Surrogate-model predictions for possibly hypothetical materials

With ML-r2SCAN+U shifted to the HSE06 gap, we obtain for orthorhombic Mo₃Mg₄O₁₂ in Pnma a photon energy at which the direct absorption coefficient reaches 1 μm⁻¹ of 1.79 eV.
Calculations on Tl6Po3Pb2O11 in Pc with ML-r2SCAN+rVV10 shifted to the HSE06 gap yield a photon energy at which the direct absorption coefficient reaches 1 μm⁻¹ of 2.59 eV.